Neural-network predictions for possibly hypothetical materials (not first-principles results).

ML-r2SCAN run on Dy4VZr (space group F-43m) finished: transverse sound speed = 1.8 km/s
ML-r2SCAN with HSE06 band edges run on NiAs2/3C-SiC (001) Schottky junction (remark: this method failed a lab check) finished: hole barrier = 1.7 eV
ML-r2SCAN run on Sc2IrSi2 (space group P21/c) finished: lead of parallel spins over the best other order = 2 meV per magnetic atom
ML-r2SCAN run on Sr2MgSn2O7 (space group P-42_1m) finished: distance to the next conduction band = 2.0 eV